According to ML-DFT-r2SCAN, Sb5ReNi6 in Cmmm has a spin polarization of the current of 13 %.